Estimates for ideal, clean interfaces

tetragonal Nb5Se4 (110) with a rhombohedral Y2C (0001) overlayer by surrogate r²SCAN+rVV10 → work of separation 1.93 J/m²
fcc Pt (111) with an A15 Nb3Au (110) overlayer by surrogate r²SCAN+rVV10 → work of separation 5.73 J/m²
Pm-3m PdCu3(111) on Cmcm ZrSi2(010) by surrogate r²SCAN+rVV10 → work of separation 3.65 J/m²
Fm-3m Rb2S(110) on I-42d CuInS2(110) by surrogate r²SCAN+rVV10 → work of separation 0.88 J/m²
orthorhombic LaYO3 (001) with a B2 HoRh (110) overlayer by surrogate r²SCAN+rVV10 (remark: this method failed a lab check: work of separation) → work of separation 2 J/m²
cubic YIr2 (111) with a hexagonal WB2 (0001) overlayer by surrogate r²SCAN+rVV10 → work of separation 4.63 J/m²
hexagonal Be (0001) with a tetragonal NbP (101) overlayer by surrogate r²SCAN+rVV10 → work of separation 2.8 J/m²
hexagonal Co (0001) with a monoclinic NbTe2 (20-1) overlayer by surrogate r²SCAN+rVV10 → work of separation 1.37 J/m²
P63/m LaBr3(11-20) on P42/mnm MgSb2O6(001) by surrogate r²SCAN+rVV10 → work of separation 0.29 J/m²
orthorhombic ZrSi (111) with a tetragonal VNi3 (112) overlayer by surrogate r²SCAN+rVV10 → work of separation 3.82 J/m²
orthorhombic K2PtS2 (011) with a cubic RbCaF3 (110) overlayer by surrogate r²SCAN+rVV10 → work of separation 0.45 J/m²
tetragonal Mo2B (101) with an orthorhombic Ta5B6 (010) overlayer by surrogate r²SCAN+rVV10 → work of separation 5.76 J/m²
hexagonal GaS (0001) with a fcc Pt (111) overlayer by surrogate r²SCAN+rVV10 (remark: this method failed a lab check: work of separation) → work of separation 0.8 J/m²
tetragonal BaHI (001) with a tetragonal Ba2HfS4 (001) overlayer by surrogate r²SCAN+rVV10 → work of separation 0.39 J/m²
tetragonal TiAlN2 (001) [rock salt (100)] with a tetragonal Y2BiO2 (103) overlayer by surrogate r²SCAN+rVV10 → work of separation 1.5 J/m²
Fm-3m Cu(111) on Fm-3m MnSe(100) by surrogate r²SCAN+rVV10 (remark: this method failed a lab check: work of separation) → work of separation 1.28 J/m²
hexagonal BeO (10-10) with a tetragonal Ga2Te5 (121) overlayer by surrogate r²SCAN+rVV10 → work of separation 0.52 J/m²
L12 Ni3Si (111) with a hexagonal Ru (0001) overlayer by surrogate r²SCAN+rVV10 → work of separation 4.66 J/m²
SnSe (100) [Pnma] with a hexagonal BaAgSb (10-10) overlayer by surrogate r²SCAN+rVV10 → work of separation 0.73 J/m²
tetragonal MgH2 (110) with a hexagonal Tm (0001) overlayer by surrogate r²SCAN+rVV10 (remark: this method failed a lab check: work of separation) → work of separation 1.7 J/m²
C2/m Hf2Te(001) on Cmc21 Ca3Ti2O7(100) by surrogate r²SCAN+rVV10 (remark: this method failed a lab check: work of separation) → work of separation 1.22 J/m²
hexagonal Zr (0001) with a perovskite Ti3AlC (111) overlayer by surrogate r²SCAN+rVV10 → work of separation 4.6 J/m²
P63/mmc MoS2(0001) on P4mm BaTiO3(110) by surrogate r²SCAN+rVV10 → work of separation 0.34 J/m²
AlB2-type ThNi2 (0001) with an orthorhombic PtSi (101) overlayer by surrogate r²SCAN+rVV10 → work of separation 3.7 J/m²